Surrogate-model predictions

- hexagonal Tc(10-11)/monoclinic Nb2Se3(10-1) interface: surrogate r2SCAN+rVV10 W_sep 2.3 J/m²
- tetragonal YSi2(101)/M'-GdTaO4(001) interface: surrogate r2SCAN+rVV10 (remark: this method failed a lab check: work of separation) W_sep 1.1 J/m²
- orthorhombic CaTi2O4(021)/bcc Nb(100) interface: surrogate r2SCAN+rVV10 W_sep 3.3 J/m²
- P63/mmc Ti(0001) on Cmcm YGe(111): surrogate r2SCAN+rVV10 W_sep 2.9 J/m²
- Cmcm ZrSi2(021) on P42/mnm MoO2(100): surrogate r2SCAN+rVV10 W_sep 1.8 J/m²
- cubic Yb(100)/rhombohedral MgCO3(10-14) interface: surrogate r2SCAN+rVV10 (remark: this method failed a lab check: work of separation) W_sep 0.7 J/m²
- rhombohedral Fe2O3(01-12)/rhombohedral GaF3(01-12) interface: surrogate r2SCAN+rVV10 W_sep 1.3 J/m²
- fluorite-type PtIn2(111)/tetragonal CaO2(001) interface: surrogate r2SCAN+rVV10 (remark: this method failed a lab check: work of separation) W_sep 0.7 J/m²
- trigonal Sm2O2Se(01-11)/rhombohedral CuAlO2(01-12) interface: surrogate r2SCAN+rVV10 W_sep 0.8 J/m²
- hexagonal La(0001)/cubic NaF(100) interface: surrogate r2SCAN+rVV10 (remark: this method failed a lab check: work of separation) W_sep 0.5 J/m²
- hcp Tl(10-11)/monoclinic Ni5Ge3(110) interface: surrogate r2SCAN+rVV10 W_sep 1.7 J/m²
- hexagonal NbSi2(10-11)/cubic TmMg(100) interface: surrogate r2SCAN+rVV10 W_sep 3.3 J/m²
- cubic BaF2(110)/tetragonal Ba2ZnN2(001) interface: surrogate r2SCAN+rVV10 W_sep 0.8 J/m²
- Fm-3m Pt(111) on Pm-3n V3Ge(100): surrogate r2SCAN+rVV10 W_sep 5 J/m²
- C2/m NbAs2(20-1) on R-3m SrCN2(11-20): surrogate r2SCAN+rVV10 (remark: this method failed a lab check: work of separation) W_sep 0.8 J/m²
- chalcopyrite MgGeAs2(100)/orthorhombic CuSbS2(001) interface: surrogate r2SCAN+rVV10 W_sep 0.8 J/m²
- fcc Al(111)/hexagonal MgB2(10-11) interface: surrogate r2SCAN+rVV10 W_sep 2 J/m²
- NaCl-type ThGe(100)/cuprite Cu2O(111) interface: surrogate r2SCAN+rVV10 (remark: this method failed a lab check: work of separation) W_sep 2.1 J/m²
- tetragonal ZrAl3(101)/bcc Mo(110) interface: surrogate r2SCAN+rVV10 W_sep 4 J/m²
- cubic Fe(100)/cubic NiAl(110) interface: surrogate r2SCAN+rVV10 W_sep 3.6 J/m²
- SrMoO4(112)–Fe(110) interface: surrogate r2SCAN+rVV10 (remark: this method failed a lab check: a work of adhesion's change between two substrates) W_sep 1.2 J/m²
- orthorhombic Pt2Ge3(100)/orthorhombic Na2PtO2(011) interface: surrogate r2SCAN+rVV10 (remark: this method failed a lab check: work of separation) W_sep 0.9 J/m²
- hexagonal MgB2(0001)/FeB-type ZrGe(001) interface: surrogate r2SCAN+rVV10 W_sep 3.4 J/m²
- cubic ZrRu(110)/orthorhombic Co2Si(100) interface: surrogate r2SCAN+rVV10 W_sep 4.5 J/m²
- cubic SrTl(110)/orthorhombic Ag2GeS3(110) interface: surrogate r2SCAN+rVV10 (remark: this method failed a lab check: work of separation) W_sep 1.5 J/m²
- tetragonal Co2B(110)/cubic LaSn3(100) interface: surrogate r2SCAN+rVV10 W_sep 3.7 J/m²
- orthorhombic perovskite NaMgF3(010)/cubic InP(110) interface: surrogate r2SCAN+rVV10 W_sep 0.3 J/m²
- fcc Ag(111)/trigonal Er2O2Se(01-11) interface: surrogate r2SCAN+rVV10 (remark: this method failed a lab check: work of separation) W_sep 0.8 J/m²
- orthorhombic FeP2(101)/tetragonal ZnGeAs2(100) interface: surrogate r2SCAN+rVV10 W_sep 1.7 J/m²
- orthorhombic BaMgF4(010)/cubic PtP2(110) interface: surrogate r2SCAN+rVV10 W_sep 0.5 J/m²
- ferroelectric orthorhombic HfO2(210)/orthorhombic SrZnO2(100) interface: surrogate r2SCAN+rVV10 W_sep 1.4 J/m²
- Pm-3m ThRh3(111) on R-3m Bi2Te2Se(0001): surrogate r2SCAN+rVV10 (remark: this method failed a lab check: work of separation) W_sep 1.6 J/m²